Estimates for ideal, clean interfaces

Task: estimate the ML-r2SCAN+rVV10 result for tetragonal LaOF(101) with a rhombohedral Ti$_{5}$Al$_{2}$C$_{3}$(0001) overlayer (remark: this method failed a lab check: work of separation).
Answer: work of separation 1.6 J/m²

Task: estimate the ML-r2SCAN+rVV10 result for cubic CsAu(110) with a rock-salt ErAs(100) overlayer (remark: this method failed a lab check: work of separation).
Answer: work of separation 0.6 J/m²

Task: estimate the ML-r2SCAN+rVV10 result for orthorhombic PbO(100) with a tetragonal BaTiO$_{3}$(210) overlayer.
Answer: work of separation 0.6 J/m²

Task: estimate the ML-r2SCAN+rVV10 result for rhombohedral LaSb$_{5}$O$_{12}$(10$\bar{1}$4) with a β-Ba$_{2}$TiO$_{4}$(10$\bar{1}$) overlayer.
Answer: work of separation 1.3 J/m²